NdHf₂CaN₄ (011̄8) (R3̄m, #166) | ML-r2SCAN meta-GGA | specific surface energy 1.2 J/m2
ordered Cs₀.₅Rb₀.₅GaSBr₂ (011̄) (P1, #1) | ML-r2SCAN meta-GGA | specific surface energy 0.1 J/m2
Rh₂Zn₂Ca (001) (I4/mmm, #139) | ML-r2SCAN meta-GGA | specific surface energy 1.1 J/m2
C₆H₁₆CdN₂O₁₁ (112̄) (C2/c, #15) | ML-r²SCAN+rVV10 | specific surface energy 0.3 J/m2